Estimates, from a fitted model

compound | ML-estimated hardness H [GPa]
Cu2GaBS4 6.6
La2W0.4Cr0.6O6 5.1
Ru0.1Mo0.9B 21.0
NbTiYb 2.11